Surrogate-model predictions

| Formula | Space group | Case | Method | Remark | Result |
|---|---|---|---|---|---|
| alpha-quartz SiO2 | - | complex of N replacing an O atom and a Cr_i interstitial | estimated HSE06 | shallow levels aren't counted | energy of the +2/+1 transition above the valence band top 0.85 eV |
| 4H-SiC | - | one Be atom in an interstitial position and an interstitial O atom side by side | ML-predicted HSE06 | - | binding energy for all-neutral constituents 2.09 eV |
| zinc-blende ZnTe | - | complex of Ca replacing a Zn atom and a H atom at an interstitial site | ML-predicted HSE06 | - | binding energy with the Fermi level at the conduction band's bottom 0.19 eV |
| β-Si3N4 | - | C on Si's site next to C on Si's site | surrogate HSE06 | shallow levels aren't counted | location of ε(+1/0) above the valence band edge 1.32 eV |
| wurtzite AlN | P63mc | Fe occupying one Al site paired with a single Al vacancy at nearest-neighbour distance | estimated HSE06 | shallow levels aren't counted | thermodynamic charge transition level (-1/-2) from the valence band 2.38 eV |
| Ag | Fm-3m | Be on the Ag site paired with a Ag vacancy, fcc | ML-estimated r2SCAN | - | migration energy 0.47 eV |
| zinc-blende BAs | - | nearest-neighbour configuration of Y at a site normally held by B and the K_i defect | ML-estimated HSE06 | - | Fermi-level-dependent binding energy at the conduction band's bottom 0.34 eV |
| monoclinic HfO2 | - | F_O-P_Hf complex | estimated HSE06 | shallow levels aren't counted | thermodynamic charge transition level (0/-2) from the valence band 4.76 eV |